Machine-learning estimates for possibly hypothetical materials (not simulated directly):

ML-r2SCAN+rVV10 gives ZrO2(001) (P4_2/nmc) with a ZnRh2O4(110) (Fd-3m) overlayer (remark: this method failed a lab check) a work of separation of 1.97 J/m². ML-r2SCAN+rVV10 gives SrMg2Sb2(0001) (P-3m1) with a CuAu(110) (P4/mmm) overlayer (remark: this method failed a lab check) a work of separation of 1.55 J/m². ML-r2SCAN+rVV10 gives TiO2(100) (P4_2/mnm) with a ThSe(100) (Fm-3m) overlayer (remark: this method failed a lab check) a work of separation of 1.60 J/m². ML-r2SCAN+rVV10 gives TiS2(0001) (P-3m1) with an Ag2O(100) (Pn-3m) overlayer (remark: this method failed a lab check) a work of separation of 0.81 J/m².